Predictions of a model fitted to DFT.

Calculations on a-Si0.81Sr0.19O1.63N0.12 with an ML model of a learned potential yield a density of 2.75 g/cm³.
Calculations on Ni2Cu3Ge(211) surface [Fd-3m] with ML-r2SCAN meta-GGA yield a surface energy of 1.72 J/m2.
With ML-r2SCAN+rVV10 with HSE06 band edges, we obtain for the BaTe(100) [Fm-3m]/BAsO4(100) [I-4] heterojunction a valence offset (film less substrate) of 5.86 eV.
Calculations on the junction between β-Al1.25In0.25Ga0.5O3 and β-(InxGa1−x)2O3 (x = 0.25) (substrate: β-AlIn0.25Ga0.75O3(001)) with an ML model of a dielectric-dependent hybrid + SOC (remark: this method failed a lab check) yield an electron barrier from the first layer into the second of -1.01 eV.
Calculations on Mg_Bi in Bi2O3 (bismuth oxide) [Pccn] with ML-r2SCAN with HSE06 band edges (remark: further charges may be stable) yield a transition level above valence band (0/-1) of 0.70 eV.
With ML-r2SCAN meta-GGA, we obtain for SrAlZn6Cu2Ag6 [P-4] a plasma frequency of 5.50 eV.
With ML-r2SCAN meta-GGA, we obtain for Sr2BiTaO6 [P4mm] a predicted band gap of 2.13 eV.
With ML-r2SCAN meta-GGA, we obtain for BaBeSi [P6_3/mmc] a plasma energy in r2SCAN of 1.99 eV.